Estimated by a model fitted to DFT

When the La-on-Hf substitution paired with an interstitial Na atom at nearest-neighbour distance in ferroelectric orthorhombic HfO2 is calculated with ML-HSE06 (remark: shallow levels aren't counted), the +2/+1 level relative to the VBM is 0.47 eV.